None of the values below was calculated or measured; each is a machine-learned estimate of what the named method would yield. Some random noise has been added.

The ML-predicted HSE06 data give the pair binding energy for the Au_Ti substitutional defect next to a single La atom replacing Ti in SrTiO3 (I4/mcm) (remark: all defects neutral) as about -0.04 eV.
The work of adhesion (energy per area to part the interface into relaxed surfaces, leaving the impurity where the energy is lower) for the interface between Ag(111) and tugarinovite-type MoO2(-101) containing a sheet density of 1.3e15 S atoms per cm² (remark: not checked against measurements), according to ML-predicted r2SCAN, is about 0.0 J/m².
Density functional theory with ML-predicted r2SCAN+rVV10 puts the separation energy per unit area (after relaxation, impurity kept on the side that minimizes the energy) for the NiAl(110)/rock salt-type TaN(110) interface with B at 3.7 atoms per nm² (remark: this method has passed no lab check, and failed one on pairs that react) at 3.52 J/m².
The ML-predicted r2SCAN relaxed interfacial work of separation for the Pd(111)-on-rutile-type RuO2(110) interface carrying a sheet density of 1.3e15 Ti atoms per cm² (remark: not checked against measurements) is 3.67 J/m2.
Question: For Sn(100) on YB6(111) (calcium hexaboride structure) with H at 3.5 atoms per nm² where the two meet (remark: not checked against measurements), what is the relaxed separation energy per unit area in ML-predicted r2SCAN? Answer: 0.4 J/m2.
The entry for a layer of Al(001) on a substrate of Mg-ended cubic perovskite-type KMgF3(001) with C at 0.60 monolayer coverage sandwiched between them (remark: this method failed a lab check: a work of adhesion's change between two substrates) records the ML-predicted r2SCAN+rVV10 interfacial work of separation (both surfaces relaxed, impurity retained by the one that binds it more strongly) as 0.9 J/m².
[ML-predicted r2SCAN] The best-site segregation energy for the GdSi/Ge(001) interface with a single Bi atom replacing Ge (remark: an idealized interface) is -2.2 eV.
[ML-predicted r2SCAN] The segregation energy (dopant energy at the best interface site minus that inside the semiconductor) for the amorphous SiO2/Ge(001) heterointerface hosting a single Si atom replacing Ge (remark: an idealized interface; a learned potential made the glass) is -1.5 eV.
Result for substitutional Sc on the Al site and a single H atom replacing N side by side in wurtzite AlN, ML-predicted HSE06 level, neutral binding energy (referenced to the two isolated neutral defects, positive if pairing is favoured): 1.20 eV.
Within the ML-predicted HSE06 approximation, the pairing energy (isolated neutral defects minus neutral pair, positive if bound) for the Ru interstitial immediately neighbouring one P atom in place of a host Hf atom in HfSiO4 takes the value 4.56 eV.
Estimated interfacial dopant segregation energy for Li (bcc) on Ge(110) with Mg at a site normally held by Ge at the interface (remark: an idealized interface) (ML-predicted r2SCAN): about -1.5 eV.
Estimated interfacial work of separation for Au(001) on CrB-type TaB(101) with Cl impurities at 1.0e15 cm⁻² where the two meet (remark: this method has passed no lab check, and failed one on pairs that react) (ML-predicted r2SCAN+rVV10): 0.54 J/m2.
This section concerns Ir2Si on Si(111) with Mg on the Si sublattice at the interface (remark: an idealized interface), whose solute segregation energy (energy with the dopant at its preferred interface site less that with it in the semiconductor) in ML-predicted r2SCAN is -2.7 eV.
With exchange and correlation described by ML-predicted HSE06, the pair binding strength (energy by which the neutral pair lies below its separate neutral constituents) for the nearest-neighbour pair of Sc on the Ti sublattice and the P-on-O substitution in anatase TiO2 is 0.7 eV.
